Approximate values from a learned model.

## hexagonal MnTe(101̄0) grown on orthorhombic BaAu₂P₄(001)
ML-r2SCAN+rVV10 with HSE06 band edges results
valence band offset (MnTe relative to BaAu₂P₄): 0.1 eV

## melt-quenched amorphous silicon yttrium oxide (Y/(Si+Y) = 0.12)
ML-HSE06 hybrid DFT results
remark: a learned potential made the glass
predicted band gap including tail states: 6.1 eV